Estimates, from a fitted model

# ML-estimated atomic volume [Å³ per atom]; ML-estimated bulk modulus K [gigapascals]
Eu2Te3H2Se2O17 [P21/m]: 13.42 59
ReTaOF10: 15.20 14.4
ReH4B3N2Cl4: 15.59 14.4
BiH5C7Cl6O: 16.87 10.3
HfAs2H4O9: 11.68 45.7
Fe2ZnH4O2F8: 10.46 48.7
AlTm2Ge2: 20.3 90
Zn3InK2: 27.2 26.2
ErCs3Se3O12: 19.06 27.9
K3Li4P4ReO2 [P-1]: 19.02 30.7
NbZn4Mo: 14.83 149
KLaAg3B7O14: 11.91 79
C13H6F3Ta2N: 12.21 17.1
CsMgBi: 37.7 18.4
NaBiCO3F2: 12.09 62
InN2Rb3: 25.4 30.0